At the ML-hybrid DFT (HSE06) level, a (01-12) slab of NiGeO₃ in R-3 (from the bulk band edges) shows an ionization energy of 7.6 eV.
According to ML-DFT (r2SCAN), Ba₄GeSe₂ in I-42d (for T = 300 K) has an isotopically pure lattice thermal conductivity of 1.1 W/(m K).
At the ML-HSE06+SOC level, an In₀.₂₅Ga₀.₇₅As₀.₇₅Sb₀.₂₅/Al₀.₆₂₅Ga₀.₃₇₅P₀.₅Sb₀.₅ heterostructure, coherently strained to (001)-oriented InP (remark: this method failed a lab check) shows a hole barrier from the first layer into the second of 0.2 eV.
According to ML-DFT (r2SCAN), Mg₄NiCu₂ in R-3m has a shear modulus of 36 GPa.